compound	method	remark	formation energy [eV/atom]
non-crystalline Ti–Ge (65 at.% Ti and 35 at.% Ge)	ML-r²SCAN+rVV10	a learned potential made the glass	-0.47
amorphous K66Mg20Si10B4 oxide	ML-r²SCAN+rVV10	a learned potential made the glass	-2.26
Mg–C–H glass (5 at.% Mg, 84 at.% C and 11 at.% H, density 1.926 g/cm³)	ML-r²SCAN+rVV10	a learned potential made the glass	0.40
Hf₀.₅₇Ge₀.₃Y₀.₁₃Ox glass	ML-r²SCAN+rVV10	a learned potential made the glass	-3.14
In–Ge–Te glass (23 at.% In, 16 at.% Ge and 61 at.% Te)	ML-r²SCAN+rVV10	a learned potential made the glass	-0.15
Ga-B-Zr-O-N glass (cation ratio Ga:B:Zr = 46:34:20, N/(N+O) = 0.07)	ML-r²SCAN+rVV10	a learned potential made the glass	-2.41
Ga₀.₆₈Ge₀.₃₂Ox glass	ML-r²SCAN+rVV10	a learned potential made the glass	-1.89
amorphous In58Ge31Zn11 oxide	ML-r²SCAN+rVV10	a learned potential made the glass	-1.76
WAlOx glass (W:Al = 87:13)	ML-r²SCAN+rVV10	a learned potential made the glass	-2.31
Ni–B glass (52 at.% Ni and 48 at.% B)	ML-r2SCAN	a learned potential made the glass	-0.09
Sr-Mg-O-N glass (cation ratio Sr:Mg = 89:11, N/(N+O) = 0.49)	ML-r²SCAN+rVV10	a learned potential made the glass	-1.70
non-crystalline Ta–Ga–Ge (83 at.% Ta, 3 at.% Ga and 14 at.% Ge)	ML-r²SCAN+rVV10	a learned potential made the glass	0.02